Estimated by a model fitted to DFT

Calculations on As on Al's site next to C on O's site in α-Al2O3 (R-3c) with estimated HSE06 (remark: shallow levels aren't counted) yield a transition level above valence band (+5/+4) of 0.88 eV.

Calculations on the N_C–Co_i pair in 3C-silicon carbide (F-43m) with ML-HSE06 yield a binding energy (positive if they attract) (N_C(+1) + Co_i(+2) → N_C–Co_i(+3)) of -1.19 eV.

Calculations on the Ge_Ga–K_Ga pair in monoclinic gallium(III) oxide with ML-predicted HSE06 (remark: shallow levels aren't counted) yield a transition level above valence band (+2/+1) of 0.41 eV.

Calculations on migration of the aluminum interstitial in monoclinic hafnia (P21/c) (+1 charge state) with ML-predicted HSE06 yield a migration barrier of 2.69 eV.

With ML-r2SCAN, we obtain for Ga migration by the interstitial mechanism in HfZrO4 (Pc) (ordered ferroelectric, charge -1) a migration barrier of 1.25 eV.

With estimated HSE06, we obtain for the B_Si–Sc_Si pair in alpha-quartz silicon dioxide a binding energy (positive if they attract) (B_Si(0) + Sc_Si(0) → B_Si–Sc_Si(0)) of 1.49 eV.

With ML-estimated HSE06, we obtain for the B_Mo–Lu_Mo pair in molybdenite (molybdenum disulphide) (P63/mmc) a binding energy (positive if they attract) (Fermi level at the valence band's top) of 0.82 eV.